# Machine-learning estimates for real and hypothetical materials (not calculations)

[ML-DFT-r2SCAN] Ag5CdLi2 (Pbam, No. 55): absorption of a small sphere in water (400 to 700 nm) = 35.8 μm²/μm³
[ML-DFT-r2SCAN] Hf6Nb6Y (P6/mmm, No. 191): resistivity times mean free path = 15.7 ×10⁻¹⁶ Ω m²
[ML-r²SCAN shifted to the HSE06 gap] Ac2H2STe (P-3m1, No. 164): efficiency of an ideal solar cell 0.5 μm thick by direct absorption = 3.4 %
[ML-r²SCAN+rVV10] Ca8IrPt3Te4 (R-3m): predicted band gap with spin-orbit coupling = 0.04 eV
[ML-DFT-r2SCAN] CsLaO2 (Fd-3m, No. 227), 300 K: lattice thermal diffusivity = 1.79 mm²/s
[ML-r²SCAN+rVV10] AlCa2S5Y (Cmc2_1, No. 36): electron mass (along c) = 0.92 m_e
[ML-r²SCAN+rVV10 shifted to the HSE06 gap] I4KPbRb (I4mm, No. 107): birefringence at long wavelengths = 0.099
[ML-DFT-r2SCAN] BiNi5Si (I4/mmm, No. 139): highest plasma frequency = 4.08 eV
[ML-r²SCAN with spin–orbit coupling] Rb7HgI7Cl2 (Immm): conduction spin splitting coefficient α = 0.0000 eV Å
[ML-DFT-r2SCAN] La4Ru2Sc (R-3m, No. 166): width of hyperbolic range = 0.000 eV
[ML-r²SCAN with spin–orbit coupling] ordered CaTe0.75Se0.25 (Pmmm, No. 47): r2SCAN gap with the coupling = 1.66 eV
[ML-DFT-r2SCAN] Mn4NaS4Si (I-4, No. 82), neutral missing S atom: change of the net moment by a vacancy = 0.006 μB